According to ML-r²SCAN+rVV10 with HSE06 band edges, Pbca PdS2(001) on F-43m ZnS(111)A, fit 2 has a valence band lineup (PdS2 measured from ZnS) of 0.35 eV.
At the ML-r²SCAN+rVV10 with HSE06 band edges level, a Ca4As2O(001) [I4/mmm]/TiO2(110) [P42/mnm] stack shows a valence band lineup (Ca4As2O measured from TiO2) of 2.93 eV.
At the ML-r²SCAN+rVV10 with HSE06 band edges level, a Ba3P2O8(01-15) [R-3m]/Ag2CaS2(0001) [P-3m1] stack shows a valence band lineup (Ba3P2O8 measured from Ag2CaS2) of -2.38 eV.
According to ML-r²SCAN+rVV10 with HSE06 band edges, Pnma LaFeO3(100) on F-43m InAs(110), fit 2 has a valence band lineup (LaFeO3 measured from InAs) of -2.14 eV.
According to ML-r²SCAN+rVV10 with HSE06 band edges, a BaZnO2(10-10) [P3121]/TlInTe2(110) [I4/mcm] stack has a valence band lineup (BaZnO2 measured from TlInTe2) of -1.83 eV.
At the ML-r²SCAN+rVV10 with HSE06 band edges level, a MgCl2(0001) [P-3m1]/LiH(100) [Fm-3m] stack shows a valence band lineup (MgCl2 measured from LiH) of -4.13 eV.
According to ML-r²SCAN+rVV10 with HSE06 band edges, an AgI(110) [F-43m]/Xe(111) [Fm-3m] stack, lattice match 2 has a valence band lineup (AgI measured from Xe) of 1.99 eV.
According to ML-r²SCAN+rVV10 with HSE06 band edges, a Ba2OTe(001) [P4/nmm]/Nb2O5(100) [C2/c] stack has a valence band lineup (Ba2OTe measured from Nb2O5) of 3.02 eV.